rock salt-structured KBr(001) with a V(110) overlayer / ML-r2SCAN+rVV10 (remark: this method failed a lab check) / work of separation 0.50 J/m²
Ga2O3(100) (β-gallia type) with a Ta(110) overlayer / ML-r2SCAN+rVV10 (remark: this method failed a lab check) / work of separation 2.00 J/m²
Ir(111) on MoN-ended MoN(11−20) (δ-MoN structure) / ML-r2SCAN+rVV10 (remark: this method failed a lab check) / work of separation 4.17 J/m²
Na(110) on Mo2N(001) (anti-anatase structure) / ML-r2SCAN+rVV10 (remark: this method failed a lab check) / work of separation 1.20 J/m²
Mo-terminated tungsten carbide-structured MoC(0001) with an Ir(001) overlayer / ML-r2SCAN+rVV10 (remark: this method failed a lab check) / work of separation 6.24 J/m²
anti-anatase-structured Mo2N(101) with an Ir(111) overlayer / ML-r2SCAN+rVV10 (remark: this method failed a lab check) / work of separation 4.06 J/m²
rutile-structured IrO2(100) with a Pb(111) overlayer / ML-r2SCAN+rVV10 (remark: this method failed a lab check) / work of separation 1.92 J/m²
CuPd(110) on V-ended V2AlC(0001) (211 MAX structure) / ML-r2SCAN+rVV10 (remark: this method failed a lab check) / work of separation 4.87 J/m²
anti-rutile-structured Ti2N(110) with a Pt(001) overlayer / ML-r2SCAN+rVV10 (remark: this method failed a lab check) / work of separation 4.96 J/m²
Co2Si-structured Ni2Si(210) with a Ca(111) overlayer / ML-r2SCAN+rVV10 (remark: this method failed a lab check) / work of separation 2.50 J/m²
Sn(100) on Mo2C(110) (ζ-Fe2N structure) / ML-r2SCAN+rVV10 (remark: this method failed a lab check) / work of separation 2.80 J/m²
Ta-terminated CuAl2-structured Ta2B(001) with a Ru(0001) overlayer / ML-r2SCAN+rVV10 (remark: this method failed a lab check) / work of separation 5.88 J/m²
Rh(001) on Sn-ended Ti2SnC(0001) (211 MAX structure) / ML-r2SCAN+rVV10 (remark: this method failed a lab check) / work of separation 4.26 J/m²
Ga2O3(100) (β-gallia type) with a CoAl(110) overlayer / ML-r2SCAN+rVV10 (remark: this method failed a lab check) / work of separation 0.96 J/m²
Bi(0001) on SrO(001) (rock salt structure) / ML-r2SCAN+rVV10 (remark: this method failed a lab check) / work of separation 0.36 J/m²
wolframite-structured MgWO4(010) with a TiN(001) overlayer / ML-r2SCAN+rVV10 (remark: this method failed a lab check) / work of separation 0.81 J/m²